Values estimated by a neural network for possibly hypothetical materials (not simulated directly).

Task: estimate the ML-r2SCAN result for Ta$_{2}$Hf$_{7}$C$_{4}$N$_{5}$ (space group Fm$\bar{3}$m).
Answer: elastic shear modulus 193 GPa

Q: What does ML-r2SCAN give for Al$_{3}$ZnHf$_{3}$ (space group C2/m)?
A: The elastic shear modulus is 77 GPa.

Q: What does ML-r2SCAN give for Ni4Ir3 (space group I4/mmm)?
A: The elastic shear modulus is 141 GPa.

Q: What does ML-r2SCAN give for Pt$_{6}$Pd$_{4}$NiGa$_{2}$Li (space group Cmcm)?
A: The elastic shear modulus is 63 GPa.

Q: What does ML-r2SCAN+U give for YCoB2O6 (space group Pbcn)?
A: The elastic shear modulus is 92 GPa.

Q: What does ML-r2SCAN give for Al$_{3}$Rh$_{2}$V (space group I$\bar{4}$2m)?
A: The elastic shear modulus is 85 GPa.

Q: What does ML-r2SCAN give for Ga$_{3}$Zr$_{6}$Ge (space group C2/m)?
A: The elastic shear modulus is 67 GPa.

Q: What does ML-r2SCAN+rVV10 give for VCo3Bi12 (space group R-3)?
A: The elastic shear modulus is 32.6 GPa.

Task: estimate the ML-r2SCAN+rVV10 result for Co$_{3}$Fe$_{21}$Cd$_{6}$Zn$_{2}$Y$_{24}$Sb$_{24}$ (space group I4/mmm).
Answer: elastic shear modulus 46.8 GPa

Task: estimate the ML-r2SCAN+rVV10 result for YCsP₂Se₅S₂ (space group C2, No. 5).
Answer: elastic shear modulus 9.1 GPa

Task: estimate the ML-r2SCAN result for Mn$_{4}$MoTa$_{5}$ (space group P4/mmm).
Answer: elastic shear modulus 116 GPa

Task: estimate the ML-r2SCAN+rVV10 result for LiBO$_{2}$ (lithium metaborate) (space group C2/m).
Answer: elastic shear modulus 24.3 GPa

Q: What does ML-r2SCAN give for Pt$_{5}$SiSn (space group P4/mmm)?
A: The elastic shear modulus is 76 GPa.

Q: What does ML-r2SCAN give for CeKPO (space group P2/m)?
A: The elastic shear modulus is 24.7 GPa.

Q: What does ML-r2SCAN give for SnSc$_{8}$Se$_{4}$S$_{3}$ (space group R$\bar{3}$m)?
A: The elastic shear modulus is 52 GPa.

Q: What does ML-r2SCAN give for TbRhIn5 (space group P4/mmm)?
A: The elastic shear modulus is 40.5 GPa.